Estimates for ideal, clean interfaces

Crystal, Theory, Remark, Ideal work of separation [J m⁻²]
trigonal TiSe2 (0001)/orthorhombic PbBr2 (001), estimated r²SCAN+rVV10, this method failed a lab check: work of separation, 0.25
Pm-3m ScRh3(110) on F-43m SiC(110), estimated r²SCAN+rVV10, this method failed a lab check: work of separation, 3.79
tetragonal CoPt (100)/orthorhombic Pd2B (010), estimated r²SCAN+rVV10, -, 3.77
film of Ag (111) on C (110) (diamond type), estimated r²SCAN+rVV10, this method failed its lab check, 1.99
rhombohedral KHoS2 (10-14)/tetragonal Pb2ZrTiO6 (110) [perovskite (100)], estimated r²SCAN+rVV10, -, 1.49
cubic NiMnSb (100)/rhombohedral Cs2O (10-14), estimated r²SCAN+rVV10, this method failed a lab check: work of separation, 1.46
hexagonal Ti2AlN (0001)/cubic Pd (110), estimated r²SCAN+rVV10, -, 5.39
cubic AlP (110)/rhombohedral NdAlO3 (10-14), estimated r²SCAN+rVV10, -, 1.38
film of Pt3Sn (111) on FeSi-type RhSi (110), estimated r²SCAN+rVV10, "this method has passed no lab check, and failed one on pairs that react", 2.92
monoclinic TaAs2 (20-1)/rhombohedral KNdTe2 (10-14), estimated r²SCAN+rVV10, this method failed a lab check: work of separation, 0.69
hexagonal ZrB2 (10-11)/cubic YMg (110), estimated r²SCAN+rVV10, -, 2.6
cubic Cs (110)/orthorhombic ScAlO3 (100), estimated r²SCAN+rVV10, this method failed a lab check: work of separation, 0.73
Im-3m W(110) on P4/mmm MnIr(101), estimated r²SCAN+rVV10, -, 4.99
Pm-3m MgAg(110) on P-3m1 SrMg2Sb2(0001), estimated r²SCAN+rVV10, this method failed a lab check: work of separation, 0.95
cubic NaI (100)/tetragonal LaOF (001), estimated r²SCAN+rVV10, -, 0.61
tetragonal TlInSe2 (211)/tetragonal GeO2 (110), estimated r²SCAN+rVV10, -, 0.64